Machine-learning estimates, not calculations

Nb(110) on LiGaO2(010) (β-NaFeO2 structure)
functional: ML-estimated r²SCAN+rVV10
remark: this method failed a lab check: a work of adhesion's change between two substrates
work of interfacial separation per unit area: 2.47 J m⁻²

cubic NbC (100)/L12 ScRh₃ (100)
functional: ML-estimated r²SCAN+rVV10
interface separation energy: 3.42 J m⁻²

tetragonal CuAl₂ (110)/tetragonal Nb₃B₂ (100)
functional: ML-estimated r²SCAN+rVV10
interface separation energy: 3.51 J m⁻²

FeSi-type PdGa (110)/orthorhombic NiGe (101)
functional: ML-estimated r²SCAN+rVV10
interface separation energy: 2.64 J m⁻²

wolframite-type InNbO₄ (010)/orthorhombic Sn₂S₃ (001)
functional: ML-estimated r²SCAN+rVV10
interface separation energy: 0.4 J m⁻²

cubic LaB₆ (111)/CsCl-type VTc (100)
functional: ML-estimated r²SCAN+rVV10
interface separation energy: 3.31 J m⁻²

cubic Mo₃Si (100)/MoSi2-type OsAl₂ (001)
functional: ML-estimated r²SCAN+rVV10
remark: this method failed a lab check: work of separation
interface separation energy: 3.55 J m⁻²

R-3m PtCoO2(0001) on C2/m NbSb2(10-1)
functional: ML-estimated r²SCAN+rVV10
interface separation energy: 3.53 J m⁻²

orthorhombic BiTaO₄ (010)/orthorhombic SnWO₄ (010)
functional: ML-estimated r²SCAN+rVV10
interface separation energy: 1.5 J m⁻²

Fm-3m Co2FeAl(111) on Pnma ThSe2(101)
functional: ML-estimated r²SCAN+rVV10
remark: this method failed a lab check: work of separation
interface separation energy: 1.99 J m⁻²

rhombohedral KNdTe₂ (0001)/tetragonal BiOI (001)
functional: ML-estimated r²SCAN+rVV10
interface separation energy: 0.29 J m⁻²

rhombohedral Bi (0001)/orthorhombic Nb₂B₃ (111)
functional: ML-estimated r²SCAN+rVV10
interface separation energy: 1.47 J m⁻²

I4/m Hf5Te4(110) on R-3c LaCuO3(01-12)
functional: ML-estimated r²SCAN+rVV10
interface separation energy: 4.88 J m⁻²

orthorhombic CoGe₂ (110)/cubic CoAl (110)
functional: ML-estimated r²SCAN+rVV10
interface separation energy: 3.38 J m⁻²

tetragonal Ni₂B (101)/rhombohedral RbTmS₂ (101̄1)
functional: ML-estimated r²SCAN+rVV10
remark: this method failed a lab check: work of separation
interface separation energy: 1.16 J m⁻²

cubic Laves phase NdMg₂ (111)/rhombohedral perovskite PrAlO₃ (0001)
functional: ML-estimated r²SCAN+rVV10
remark: this method failed a lab check: work of separation
interface separation energy: 1.6 J m⁻²

cubic ZrMo₂ (111)/cubic CoSi₂ (110)
functional: ML-estimated r²SCAN+rVV10
interface separation energy: 4.57 J m⁻²

orthorhombic FeAl₃Si₂ (110)/orthorhombic Si₂N₂O (010)
functional: ML-estimated r²SCAN+rVV10
remark: this method failed a lab check: work of separation
interface separation energy: 2.49 J m⁻²

hexagonal Cr₂AlC (0001)/orthorhombic FeAl₆ (111)
functional: ML-estimated r²SCAN+rVV10
interface separation energy: 4.34 J m⁻²

cubic ScPt (110)/tetragonal TiAlN₂ (001) [rock salt (100)]
functional: ML-estimated r²SCAN+rVV10
interface separation energy: 2.09 J m⁻²

In (101)/CuAl2-type Ni₂B (101) stack
functional: ML-estimated r²SCAN+rVV10
remark: this method has passed no lab check, and failed one on pairs that react
work of interfacial separation per unit area: 2.67 J m⁻²

Ag (001)/ζ-Fe2N-type V₂C (111) stack
functional: ML-estimated r²SCAN+rVV10
remark: this method has passed no lab check, and failed one on pairs that react
work of interfacial separation per unit area: 2.45 J m⁻²

Pb (001)/B-type pentoxide-type Nb₂O₅ (100) stack
functional: ML-estimated r²SCAN+rVV10
remark: this method failed a lab check: a work of adhesion's change between two substrates
work of interfacial separation per unit area: 0.46 J m⁻²

cubic YbHg (110)/orthorhombic Ti₉Se₂ (010)
functional: ML-estimated r²SCAN+rVV10
interface separation energy: 1.9 J m⁻²

hexagonal WC (112̄0)/orthorhombic Ca₂SnO₄ (010)
functional: ML-estimated r²SCAN+rVV10
remark: this method failed a lab check: work of separation
interface separation energy: 2.59 J m⁻²

hexagonal Hf (0001)/tetragonal Ca₄Sb₂O (001)
functional: ML-estimated r²SCAN+rVV10
remark: this method failed a lab check: work of separation
interface separation energy: 1.39 J m⁻²

tetragonal Ta₂Ni (211)/hexagonal NbAu₂ (101̄1)
functional: ML-estimated r²SCAN+rVV10
interface separation energy: 4.14 J m⁻²

tetragonal YSi₂ (001)/cubic HfW₂ (110)
functional: ML-estimated r²SCAN+rVV10
interface separation energy: 4.32 J m⁻²

hexagonal La (0001)/hexagonal MoP (101̄0)
functional: ML-estimated r²SCAN+rVV10
interface separation energy: 3.52 J m⁻²

orthorhombic RuB₂ (110)/monoclinic Ba₃As₁₄ (010)
functional: ML-estimated r²SCAN+rVV10
remark: this method failed a lab check: work of separation
interface separation energy: 1.21 J m⁻²

tetragonal Hf₃Te₂ (001)/cubic SrS (100)
functional: ML-estimated r²SCAN+rVV10
remark: this method failed a lab check: work of separation
interface separation energy: 0.32 J m⁻²

CsCl-type YAg (110)/tetragonal Mo₂N (101)
functional: ML-estimated r²SCAN+rVV10
interface separation energy: 3.16 J m⁻²